{"formula": "CuGa2 on AlN(000-1)", "xc": "ML-r2SCAN with HSE06 band edges", "remark": "this method failed a lab check", "n-SBH [eV]": 2.31}
{"formula": "Nb3Au2 contact on AlN (000-1)", "xc": "ML-DFT (r2SCAN)", "specific interface energy γi [J/m2]": 2.13}
{"formula": "MgNb2O6 (100) (Pbcn)/Mg2Ge (111) (Fm-3m) heterojunction", "xc": "ML-r2SCAN+rVV10 with HSE06 band edges", "barrier height for holes going from MgNb2O6 to Mg2Ge [eV]": -4.68}
{"formula": "monoclinic Ba2SnS4", "sg": "P21/m", "xc": "ML-hybrid DFT (HSE06)", "predicted Eg [eV]": 3.13}